A fitted model's guesses for known or invented materials.

- Ba2 Hf1 O4 (space group I4/mmm), K_{Ba}: ML-r2SCAN with HSE06 band edges (remark: further charges may be stable) charge-state transition level (0/−1) under the CBM 4.12 eV
- Ca1 In4 Mn1 S8 (space group R3m): ML-r2SCAN+rVV10 and PBEsol+U largest thin-film piezoelectric coefficient e31,f 0.253 C/m²
- Mg1 O6 Ra2 U1 (space group Fm-3m): ML-r2SCAN+U vibrational Helmholtz free energy at 1000 K -297 meV atom⁻¹
- SbNS2Cl6 (space group Immm): ML-r2SCAN+rVV10 shifted to the HSE06 gap absorption threshold for vertical transitions at α = 1 μm⁻¹ 2.85 eV
- H1 N1 Pb1 Se1 (space group C2/m): ML-r2SCAN+rVV10 shifted to the HSE06 gap estimated E_onset − Eg 0.301 eV
- perovskite sodium uranate(V), at T = 300 K: ML-r2SCAN+U Wigner coherence term as a percentage of total κL 12.4
- Ac1 H2 La1 N2 Na2 O2 (space group C2/m): ML-PBE0 estimated lowest direct bandgap 3.80 eV
- Be4 Bi1 Ga1 Ir10 (space group P4/nmm): ML-r2SCAN spin polarization ratio at the Fermi energy (absolute value) 2.3 %
- aluminium selenide (Al2Se3) (space group Cc), Si_{Al}: ML-r2SCAN with HSE06 band edges (remark: further charges may be stable) charge-state transition level (0/−1) under the CBM 0.98 eV
- Ag12 As3 Te17 Y2 (space group I4): ML-r2SCAN interband contribution to ε2 at 3 eV 10.3
- Al3 Ni12 Si1 (space group P4/mmm): ML-r2SCAN vibrational Helmholtz free energy at 298 K 8 meV atom⁻¹
- Ba2Na4ScZn3Pd2 (space group Pm): ML-r2SCAN interband contribution to ε2 at 3 eV 5.22
- Zn3As2S8 (space group P-4n2), (100) surface: ML-r2SCAN occupied surface-state energy relative to the VBM 0.390 eV
- Ca1 La1 O3 (space group C2/c): ML-r2SCAN+U and HSE06 wavenumber of the highest-lying longitudinal polar phonon 673 cm⁻¹
- Br1 Cl1 Ga1 (space group C2/m): ML-r2SCAN+rVV10 shifted to the HSE06 gap absorption threshold for vertical transitions at α = 1 μm⁻¹ 4.02 eV
- Ba4 Mn3 S15 Sn3 Sr2 (space group P2/c), at T = 300 K: ML-r2SCAN thermal diffusivity α (lattice only) 0.48 mm²/s
- Ba2 Mg1 (space group Immm): ML-r2SCAN average volume per atom 48.7 Å3/atom
- I1 O8 Sc2 Tl1 (space group Cmmm): ML-r2SCAN me* (DOS) 0.48 m0
- Ru4AlGe3 (space group P4/mmm): ML-r2SCAN Poisson ratio 0.340
- H8C12O3F6 (space group P3m1): ML-r2SCAN+rVV10 Poisson ratio 0.325
- BaZr2Au3 (space group P4/mmm): ML-r2SCAN ρλ along the worst axis 40.2 ×10⁻¹⁶ Ω m²
- Cr3 In1 Ni12 (space group P4/mmm): ML-r2SCAN electronic DOS g(EF) 0.98 per eV per atom
- Ag1 In5 S8 (space group I-4): ML-r2SCAN αe 54.7 Å³ per formula unit
- ScOCl (space group P4/nmm): ML-r2SCAN elastic stiffness C13 20 GPa